Calculated results with some random noise added

crystal	case	theory	remark	result
cubic indium(III) oxide	C_O–Zr_In	approximate HSE06	C_O–Zr_In(+7) may not be converged; C_O(+6) may not be converged	binding energy (positive if they attract) (C_O(+6) + Zr_In(+1) → C_O–Zr_In(+7)) -2.53 eV
bixbyite yttria	Al_Y–N_O	approximate HSE06	-	binding energy (positive if they attract) (Al_Y(0) + N_O(0) → Al_Y–N_O(0)) 0.81 eV